Machine-learning estimates, not calculations

formula; space group; case; method; remark; result
o-HfO2; Pca21, no. 29; (Be_i + Cu_i) complex; estimated hybrid DFT (HSE06); shallow levels aren't counted; E_c − ε(3+/4+) 4.28 eV
AlN; -; (C_N + Na_Al) complex; ML-predicted hybrid DFT (HSE06); shallow levels aren't counted; E_c − ε(-/2+) 3.95 eV
hexagonal La2O3; P-3m1; As on O's site next to interstitial La; ML-estimated hybrid DFT (HSE06); shallow levels aren't counted; E_c − ε(6+/8+) 4 eV
Si; -; substitutional Ge atom neighboring a vanadium interstitial defect; ML-predicted hybrid DFT (HSE06); shallow levels aren't counted; E_c − ε(+/2+) 0.76 eV